Approximate values: calculated results with some random noise added.

We consider the InₓAl₁₋ₓAs (x = 0.3125)/CdS₁₋ₓSeₓ (x = 0.5) interface, pseudomorphic on InP(110) (remark: this method failed a lab check: barrier for electrons), for which the approximate HSE06 with spin–orbit coupling conduction band step from the first layer to the second layer is about -0.7 eV.
The entry for substitutional O on the As site at the Al₀.₂₅Ga₀.₇₅As/GaAs(001) interface (1.56×10¹⁴ cm⁻²) records the approximate r2SCAN meta-GGA energy of segregation to the interface from within GaAs as -0.56 eV.
As for LaOBr on In2Se3-tet, the conduction band step from the bottom layer to the top layer with approximate r²SCAN+rVV10 with HSE06 band edges comes out at about 1.49 eV.
Note on Ca on Hf's site next to Ca on Hf's site in monoclinic HfO2 (P21/c) (remark: the host may rearrange around Ca_Hf–Ca_Hf(-2)): trap depth Ec − Et (2-/4-) with approximate HSE06 hybrid DFT is about 3.2 eV.
Turning to K migration by the interstitial mechanism in HfO2 (Pca21, polar orthorhombic, charge +1), the approximate r2SCAN meta-GGA 3D migration energy Em (upper bound) amounts to about 2.53 eV.
According to approximate PBE0, the trap level Et − Ev (1+/0) for the Sn_{Si}-N_{O} complex in alpha-quartz SiO₂ equals 1.73 eV.
Based on approximate r²SCAN+rVV10 with HSE06 band edges, the conduction band step from the bottom layer to the top layer for monolayer GeH stacked on monolayer BiTeI (remark: unreliable, as it has next to no gap) is estimated at 2.27 eV.
